However they are worded, all statements below give machine-learned estimates of the named method's results, not calculations or measurements. Some random noise has been added.

In this work, the defect-pair binding energy for the nearest-neighbour configuration of an extra Na atom between lattice sites and an interstitial Cu atom in SiGe (remark: all defects neutral) at the estimated HSE06 level is 0.82 eV.
With estimated r2SCAN, the minimum segregation energy (interface minus semiconductor interior, at the most favourable site) for RhGe on SiGe(110) with the Au_i defect at the interface (remark: an idealized interface) is about -2.7 eV.
The estimated HSE06 number for the defect-pair binding energy (all species neutral, positive for attraction) of Pt at an interstitial site and an interstitial Cu atom side by side in Ge is 0.8 eV.
This section concerns interstitial Ag at the boundary between Ge(110) and a film of WSi2 (MoSi2 type) (remark: an idealized interface), whose dopant segregation energy (best interface site relative to the semiconductor interior, negative if the interface is preferred) in estimated r2SCAN is -2.1 eV.
Turning to a pair of adjacent defects in SrTiO3 comprising Au at a site normally held by Ti and one Pt atom in an interstitial position (remark: all defects neutral), the estimated HSE06 binding energy amounts to 3.0 eV.
The estimated r2SCAN prediction for the separation energy per unit area (after relaxation, impurity kept on the side that minimizes the energy) of Ta(110) on C-ended antiperovskite-type Ti3AlC(111) with 9.5 P atoms per square nanometre trapped beneath the film (remark: not checked against measurements) is 3.0 J/m².
The estimated r2SCAN number for the film-substrate work of separation (including relaxation, with the impurity remaining on the surface where it is more stable) of IrO2(100) (rutile structure) covered first with 8.3e14 C atoms per square centimetre and then with Pt(001) (remark: not checked against measurements) is 1.8 J/m².
The cluster binding energy (isolated neutral vacancy and dopants minus the neutral cluster) obtained with estimated HSE06 for a vacancy whose nearest neighbours include three B and one Si in germanium is 0.4 eV.
Evaluating the binding energy (neutral pair relative to its separate neutral parts, positive if bound) for Zr occupying one Si site and an extra Mn atom between lattice sites in adjacent positions in the SiGe, ordered as zinc blende (the real alloy is random) lattice with estimated HSE06 gives 1.2 eV.
For reference, the estimated HSE06 binding energy (separated minus paired, all defects neutral) for the first-neighbour pair formed by Se at a site normally held by S and Si at a site normally held by S in ZnS (F-43m) is 0.4 eV.
For one S atom in place of a host Si atom at the interface between TiPt8 (relaxed from COD 1522696) and Si(110) (remark: an idealized interface), estimated r2SCAN gives the minimum segregation energy (interface minus semiconductor interior, at the most favourable site) as -1.43 eV.
Estimated HSE06 pair dissociation energy (energy needed to split the neutral pair into isolated neutral defects) for the nearest-neighbour configuration of Na on the Ge sublattice and a single Li interstitial in SiGe, ordered as zinc blende (the real alloy is random): 1.9 eV.
The estimated r2SCAN prediction for the interfacial segregation energy (energy at the preferred interface site, taking the semiconductor interior as zero) of the TaB2/Si(001) interface with Sn occupying one Si site (remark: an idealized interface) is about 0.21 eV.
In estimated r2SCAN, the interface segregation energy (lowest-energy interface site minus semiconductor bulk site) associated with interstitial vanadium at the NiGe/Si(001) interface (remark: an idealized interface) is -1.9 eV.
The binding energy (cost of moving the two defects far apart, all species neutral) for a single Cl interstitial paired with substitutional Cr on the Zr site at nearest-neighbour distance in ZrSiO4, according to estimated HSE06, is 3.0 eV.
The estimated r2SCAN number for the best-site segregation energy (interface minus semiconductor interior) of one B atom in place of a host Si atom at the interface between Cr and Si(111) (remark: an idealized interface) is -0.6 eV.
Note that the estimated HSE06 pair binding energy (neutral charge states, negative if unbound) for one Sr atom in place of a host Si atom adjacent to the B-on-Ge substitution in SiGe, ordered as zinc blende (the real alloy is random) is 0.92 eV.
